W5Si3(110) on a ThRh3(110) substrate by ML-r²SCAN+rVV10 => work function of W5Si3 minus that of ThRh3 0.4 eV
Pt(111) on a LuMg(111) substrate by ML-r²SCAN+rVV10 => work function of Pt minus that of LuMg 2.9 eV
Mn2Au(103) on a Sn(100) substrate, lattice match 3 by ML-r²SCAN+rVV10 => work function of Mn2Au minus that of Sn 0.5 eV
Ti3Al(10-10) on an Au(110) substrate by ML-r²SCAN+rVV10 => work function of Ti3Al minus that of Au -1.4 eV
I41/amd Sn(100) on Fm-3m LaS(100) by ML-r²SCAN+rVV10 => work function of Sn minus that of LaS 2.1 eV
NbSb2(20-1) on a Ta2B(101) substrate by ML-r²SCAN+rVV10 => work function of NbSb2 minus that of Ta2B 1.1 eV
NbSb2(10-1) on a ZrTe2(0001) substrate by ML-r²SCAN+rVV10 => work function of NbSb2 minus that of ZrTe2 -0.1 eV
Pa(110) on a Nb3Au(100) substrate by ML-r²SCAN+rVV10 => work function of Pa minus that of Nb3Au -0.6 eV
Pmn21 TaIrTe4(001) on C2/m Sr2Ru3O10(10-1) by ML-r²SCAN+rVV10 => work function of TaIrTe4 minus that of Sr2Ru3O10 -0.9 eV
P-6m2 TaN(11-20) on Fm-3m AcH2(111) by ML-r²SCAN+rVV10 => work function of TaN minus that of AcH2 2.3 eV
ScSi(001) on a hexagonal NbN(10-10) substrate by ML-r²SCAN+rVV10 => work function of ScSi minus that of NbN -1.9 eV
P63/mmc Mg(10-11) on C2/c Cu6Sn5(001), fit 3 by ML-r²SCAN+rVV10 => work function of Mg minus that of Cu6Sn5 -0.6 eV